Properties predicted by machine learning.

## OsPd3Y2(02-21) (R-3m)
ML-r2SCAN results
work function: 3.7 eV

## Se2Si (P21/c), arsenic replacing silicon
ML-HSE06 results
remark: further charges may be stable
transition level above valence band (+1/0): 1.2 eV

## Li4TiAg4GeS8 (C2/c)
ML-r2SCAN+rVV10 results
remark: without LO-TO splitting
highest zone-center phonon frequency: 447 cm⁻¹

## Tc3La on amorphous SiO2
ML-r2SCAN results
remark: a learned potential made the glass; this method failed a lab check
effective work function: 3.2 eV

## tetragonal Sr2ZnN2(001)/hexagonal Ru(0001) interface
ML-r2SCAN+rVV10 results
remark: this method failed a lab check
work of separation: 1.5 J/m²

## Al2SbAsO8 (I41/acd)
ML-HSE06 results
predicted band gap: 3.9 eV

## Ni2Y3Zn9 (Immm)
ML-r2SCAN results
plasma frequency: 3.8 eV

## Al2C2N3H3F5 (C2/c)
ML-r2SCAN results
bulk modulus: 59 GPa

## melt-quenched amorphous (In2O3)0.553(Ga2O3)0.202(SnO2)0.246
ML-r2SCAN+rVV10 results
remark: a learned potential made the glass
density: 6.5 g/cm³

## melt-quenched amorphous Si0.59Al0.33Y0.08O0.974N0.548
ML-r2SCAN results
remark: a learned potential made the glass
formation energy: -2.3 eV/atom

## GaIrNiSc (I-4m2)
ML-r2SCAN results
bulk modulus: 174 GPa

## BiO5Ti2 (P4/mmm)
ML-r2SCAN+U results
remark: without LO-TO splitting
highest zone-center phonon frequency: 747 cm⁻¹

## B10N4O9 (P-6), 300 K
ML-r2SCAN results
isotopically pure lattice thermal conductivity: 19 W/(m K)

## ordered Al0.25Ga0.75Sb (Imm2)
ML-HSE06 results
predicted band gap: 1.0 eV

## melt-quenched amorphous 70.9Y2O3·29.1ZrO2
ML-r2SCAN+rVV10 results
remark: a learned potential made the glass
Young's modulus: 117 GPa

## melt-quenched amorphous 66.3SiO2·26.7GeO2·7B2O3
ML-r2SCAN+rVV10 results
remark: a learned potential made the glass
density: 2.6 g/cm³

## Am3Mo2NbO18Pu6 (P21/c)
ML-HSE06 results
electronic permittivity: 6.8

## Ca4Mo2NbO10 (P4mm)
ML-r2SCAN results
formation energy: -2.8 eV per atom

## Al2Ga4Mg6S15 (C2)
ML-r2SCAN results
formation energy: -1.3 eV per atom

## GaN3Y2 (C2/c), 300 K
ML-r2SCAN results
isotopically pure lattice thermal conductivity: 2.8 W/(m K)

## CuAl2-type FeSn2(100)/trigonal SiO2(01-11) interface
ML-r2SCAN+rVV10 results
remark: this method failed a lab check
work of separation: 1.1 J/m²

## Zr (P63/mmc), isolated Cu solute atom
ML-r2SCAN results
heat of solution from its element: 0.6 eV

## Al3BaKPt3S14V2 (P-1)
ML-r2SCAN results
static dielectric constant: 10

## film of cubic ScAl3(100) on trigonal HfS2(0001)
ML-r2SCAN+rVV10 with HSE06 band edges results
remark: this method failed a lab check
electron barrier: 0.2 eV